Machine-learning estimates, not calculations

HfZrO4 (space group Pc, no. 7), V_{Hf}–Al_{Hf}, an ordered alloy by ML-HSE06 → pair binding energy (isolated defects minus complex) for Al_{Hf}^{-} + V_{Hf}^{2-} -> (Al_{Hf}-V_{Hf})^{3-} 0.65 eV
2H-MoS2 (space group P6_3/mmc, no. 194), V_{S}–K_{Mo} by estimated HSE06 → pair binding energy (isolated defects minus complex) for K_{Mo}^{2-} + V_{S}^{0} -> (K_{Mo}-V_{S})^{2-} 1.62 eV
zincite (ZnO), Li_{i}–Cl_{O} by ML-HSE06 → pair binding energy (isolated defects minus complex) for EF = Ev + Eg/2 -0.43 eV
w-AlN, Sc_{Al}–Mn_{Al} by surrogate HSE06 → pair binding energy (isolated defects minus complex) for n-type limit, EF = Ec 0.07 eV
cubic GaP, vanadium interstitial next to a Te-on-P substitution by estimated HSE06 → pair binding energy (isolated defects minus complex) for neutral pair from neutral constituents 0.33 eV
ferroelectric orthorhombic HfO2, Te_{O}–Si_{Hf} by estimated HSE06 → pair binding energy (isolated defects minus complex) for Si_{Hf}^{2-} + Te_{O}^{0} -> (Si_{Hf}-Te_{O})^{2-} 1.41 eV
baddeleyite (ZrO2), In_{Zr}–Al_{Zr} by ML-estimated HSE06 → pair binding energy (isolated defects minus complex) for Al_{Zr}^{-} + In_{Zr}^{-} -> (Al_{Zr}-In_{Zr})^{2-} 0.02 eV
cubic Sc2O3 (space group Ia-3), La on Sc's site next to La on Sc's site by ML-predicted HSE06 → pair binding energy (isolated defects minus complex) for La_{Sc}^{0} + La_{Sc}^{+} -> (La_{Sc}-La_{Sc})^{+} 0.17 eV
4H-SiC (space group P63mc), F on Si's site next to interstitial C by ML-predicted HSE06 → pair binding energy (isolated defects minus complex) for EF = Ev + Eg/2 4.45 eV
diamond-cubic Ge, Sn_{Ge}–F_{Ge} by surrogate HSE06 → pair binding energy (isolated defects minus complex) for F_{Ge}^{0} + Sn_{Ge}^{0} -> (F_{Ge}-Sn_{Ge})^{0} 0.73 eV
InGaZnO4 (space group P2/m, no. 10), vanadium interstitial next to a Si-on-Zn substitution, an ordered alloy by surrogate HSE06 → pair binding energy (isolated defects minus complex) for Si_{Zn}^{2+} + vanadium_{i}^{3+} -> (Si_{Zn}-vanadium_{i})^{5+} -1.53 eV
h-BN (space group P63/mmc), La on B's site next to Si on B's site by estimated HSE06 → pair binding energy (isolated defects minus complex) for La_{B}^{+} + Si_{B}^{+} -> (La_{B}-Si_{B})^{2+} -0.03 eV
monoclinic Ga2O3, Ni_{i}–S_{O} by surrogate HSE06 → pair binding energy (isolated defects minus complex) for S_{O}^{0} + Ni_{i}^{+} -> (S_{O}-Ni_{i})^{+} 0.11 eV
zincblende InP, N_{P}–Ge_{In} by estimated HSE06 → pair binding energy (isolated defects minus complex) for Ge_{In}^{+} + N_{P}^{0} -> (Ge_{In}-N_{P})^{+} -0.13 eV
θ-Al2O3, P_{Al}–F_{O} by ML-estimated HSE06 → pair binding energy (isolated defects minus complex) for neutral pair from neutral constituents 1.85 eV
zinc-blende GaAs (space group F-43m), La on Ga's site next to W on Ga's site by ML-estimated HSE06 → pair binding energy (isolated defects minus complex) for La_{Ga}^{0} + W_{Ga}^{-} -> (La_{Ga}-W_{Ga})^{-} 0.17 eV
CaF2 (space group Fm-3m, no. 225), V_{F}–Cl_{F} by estimated HSE06 → pair binding energy (isolated defects minus complex) for Cl_{F}^{0} + V_{F}^{+} -> (Cl_{F}-V_{F})^{+} 0.67 eV
cubic In2O3, H_{i}–As_{In} by estimated HSE06 → pair binding energy (isolated defects minus complex) for neutral pair from neutral constituents 0.76 eV
A-type La2O3, W_{La}–In_{La} by surrogate HSE06 → pair binding energy (isolated defects minus complex) for n-type limit, EF = Ec -0.23 eV
2H-WSe2 (space group P6_3/mmc, no. 194), Cl_{i}–Fe_{W} by ML-predicted HSE06 → pair binding energy (isolated defects minus complex) for neutral pair from neutral constituents 0.48 eV
2H-WS2 (space group P63/mmc), interstitial Be next to interstitial N by ML-predicted HSE06 → pair binding energy (isolated defects minus complex) for Be_{i}^{+} + N_{i}^{0} -> (Be_{i}-N_{i})^{+} 2.12 eV
rhombohedral LaAlO3 (space group R-3c, no. 167), Mn_{La}–B_{Al} by ML-estimated HSE06 → pair binding energy (isolated defects minus complex) for B_{Al}^{+} + Mn_{La}^{+} -> (B_{Al}-Mn_{La})^{2+} 0.43 eV
zincblende ZnSe, Al_{Zn}–Ag_{Zn} by ML-predicted HSE06 → pair binding energy (isolated defects minus complex) for EF = Ev + Eg/2 0.46 eV
beta-Si3N4, Y_{Si}–Si_{N} by surrogate HSE06 → pair binding energy (isolated defects minus complex) for Si_{N}^{2+} + Y_{Si}^{0} -> (Si_{N}-Y_{Si})^{2+} 3.58 eV
zircon (ZrSiO4), Li_{i}–Ti_{Zr} by ML-HSE06 → pair binding energy (isolated defects minus complex) for p-type limit, EF = Ev 0.07 eV
rutile TiO2 (space group P42/mnm), Al on Ti's site next to Cl on O's site by surrogate HSE06 → pair binding energy (isolated defects minus complex) for Al_{Ti}^{-} + Cl_{O}^{3+} -> (Al_{Ti}-Cl_{O})^{2+} 0.57 eV
diamond cubic Si, Fe_{i}–S_{Si} by ML-predicted HSE06 → pair binding energy (isolated defects minus complex) for EF = Ev + Eg/2 0.57 eV
zincblende ZnS (space group F-43m, no. 216), Mn_{Zn}–F_{S} by ML-HSE06 → pair binding energy (isolated defects minus complex) for F_{S}^{-} + Mn_{Zn}^{0} -> (F_{S}-Mn_{Zn})^{-} 0.67 eV
MgO (space group Fm-3m), In on Mg's site next to interstitial H by ML-predicted HSE06 → pair binding energy (isolated defects minus complex) for In_{Mg}^{+} + H_{i}^{+} -> (In_{Mg}-H_{i})^{2+} -0.49 eV
α-quartz GeO2, Co_{i}–Se_{O} by surrogate HSE06 → pair binding energy (isolated defects minus complex) for Se_{O}^{0} + Co_{i}^{-} -> (Se_{O}-Co_{i})^{-} 0.73 eV
antiferrodistortive SrTiO3, C_{Sr}–Ba_{Sr} by surrogate HSE06 → pair binding energy (isolated defects minus complex) for neutral pair from neutral constituents 0.12 eV
HfSiO4 (space group I41/amd), F on O's site next to Ta on Si's site by surrogate HSE06 → pair binding energy (isolated defects minus complex) for EF = Ev + Eg/2 -0.25 eV